Estimated by a model fitted to DFT

ML-predicted r²SCAN+rVV10 run on CuAlSe2(110)/ZrGeTe4(010) interface finished: W_sep = 0.3 J/m^2
ML-predicted r²SCAN+rVV10 run on Bi(0001)/LaCu2(10-11) interface finished: W_sep = 1.4 J/m^2
ML-predicted r²SCAN+rVV10 run on Pt3Si(10-1)/CuS2(100) interface finished: W_sep = 1.2 J/m^2
ML-predicted r²SCAN+rVV10 run on Sr4P2O(001)/RbCl(100) interface finished: W_sep = 0.7 J/m^2
ML-predicted r²SCAN+rVV10 run on Sr(111)/V-terminated SrVO3(001) interface (remark: this method has passed no lab check, and failed one on pairs that react) finished: W_sep = 2.3 J/m^2
ML-predicted r²SCAN+rVV10 run on Rb2S(110)/Dy2O3(110) interface finished: W_sep = 0.9 J/m^2
ML-predicted r²SCAN+rVV10 run on P4/mbm Nb3Si2(100) on Pnma PdGe(101) finished: W_sep = 3.3 J/m^2
ML-predicted r²SCAN+rVV10 run on Be(0001)/ScB2(10−11) interface (remark: this method has passed no lab check, and failed one on pairs that react) finished: W_sep = 2.6 J/m^2
ML-predicted r²SCAN+rVV10 run on NbAs(101)/SrGa4(101) interface finished: W_sep = 2.1 J/m^2
ML-predicted r²SCAN+rVV10 run on CuAu(110)/RbTmS2(0001) interface (remark: this method failed a lab check: work of separation) finished: W_sep = 0.4 J/m^2
ML-predicted r²SCAN+rVV10 run on As2Te3(100)/RbErS2(0001) interface finished: W_sep = 0.3 J/m^2
ML-predicted r²SCAN+rVV10 run on RbLaO2(10-14)/SnSe(010) [Cmcm] interface finished: W_sep = 0.5 J/m^2
ML-predicted r²SCAN+rVV10 run on NbSe2(0001)/V3Si(110) interface finished: W_sep = 2.5 J/m^2
ML-predicted r²SCAN+rVV10 run on CoGe(110)/Mg3Sb2(10-11) interface (remark: this method failed a lab check: work of separation) finished: W_sep = 1.6 J/m^2
ML-predicted r²SCAN+rVV10 run on I4/mcm Hf2Ge(211) on P63/mmc Cd(0001) finished: W_sep = 1.9 J/m^2
ML-predicted r²SCAN+rVV10 run on AlB2-type YSi2(10-11)/Hf5Si3(10-10) interface finished: W_sep = 3 J/m^2
ML-predicted r²SCAN+rVV10 run on NaF(100)/As2SO6(001) interface finished: W_sep = 0.2 J/m^2
ML-predicted r²SCAN+rVV10 run on R-3c CaCO3(0001) on Pnma ScAlO3(110) finished: W_sep = 1.7 J/m^2
ML-predicted r²SCAN+rVV10 run on YSi(111)/ScAl3(110) interface finished: W_sep = 1.9 J/m^2
ML-predicted r²SCAN+rVV10 run on Th(111)/YbHg(100) interface finished: W_sep = 2.1 J/m^2
ML-predicted r²SCAN+rVV10 run on P21/m HfSe3(001) on Fm-3m Mg2Sn(110) finished: W_sep = 0.7 J/m^2
ML-predicted r²SCAN+rVV10 run on C2/m Ga4GeO8(001) on R-3m TlBiS2(10-14) finished: W_sep = 0.6 J/m^2
ML-predicted r²SCAN+rVV10 run on Co2FeAl(110)/Zr5Te4(100) interface finished: W_sep = 1.4 J/m^2
ML-predicted r²SCAN+rVV10 run on CoPt(101)/LiBr(110) interface (remark: this method failed a lab check: work of separation) finished: W_sep = 0.7 J/m^2
ML-predicted r²SCAN+rVV10 run on CuAu(101)/Ta-terminated tungsten carbide-type TaN(10−11) interface (remark: this method has passed no lab check, and failed one on pairs that react) finished: W_sep = 3.5 J/m^2
ML-predicted r²SCAN+rVV10 run on PbSe(110)/K2O(110) interface finished: W_sep = 1.2 J/m^2
ML-predicted r²SCAN+rVV10 run on ScB12(111)/MgBr2(0001) interface (remark: this method failed a lab check: work of separation) finished: W_sep = 0.3 J/m^2
ML-predicted r²SCAN+rVV10 run on InBi(001)/NbIr(110) interface finished: W_sep = 2.4 J/m^2
ML-predicted r²SCAN+rVV10 run on TiH2(112)/MnO(100) interface (remark: this method failed a lab check: work of separation) finished: W_sep = 1.8 J/m^2
ML-predicted r²SCAN+rVV10 run on RuO2(101)/CdBr2(0001) [4H polytype] interface (remark: this method failed a lab check: work of separation) finished: W_sep = 0.3 J/m^2
ML-predicted r²SCAN+rVV10 run on TiSi2(010) [Cmcm]/BaBr2(001) interface (remark: this method failed a lab check: work of separation) finished: W_sep = 0.7 J/m^2
ML-predicted r²SCAN+rVV10 run on CsCl(110)/MgAl2O4(110) interface finished: W_sep = 0.6 J/m^2